Ba2TeP2S7 in I212121 / ML-r2SCAN and r2SCAN+rVV10 / max. polar LO freq.: 604 cm⁻¹
GaIr2Fe5 in P4/mmm, tetragonal / ML-DFT (r2SCAN) / ν: 0.34
TiCu4Fe in F-43m / ML-DFT (r2SCAN) / elastic stiffness constant C44: 74 GPa
VAsO4 in Cmcm, orthorhombic, (112) surface plane / ML-r2SCAN+U / estimated surface band gap: 1.2 eV
BiPd5Cr in P4/mmm, tetragonal / ML-DFT (r2SCAN) / B/G ratio: 3.1
Pb2Au2Mg5 in Cmce, orthorhombic / ML-DFT (r2SCAN) / imaginary part of the interband dielectric function at 2 eV: 20
barium hydroxybromide (Ba(OH)Br) in Pnma, orthorhombic, N-for-O substitution, defect formation energy minimized over growth conditions / ML-r2SCAN with HSE06 band edges (remark: further charges may be stable) / E_f(q = +2, EF = E_VBM): -0.3 eV
Co3GeCu4 in Immm, orthorhombic / ML-DFT (r2SCAN) / imaginary part of the interband dielectric function at 2 eV: 19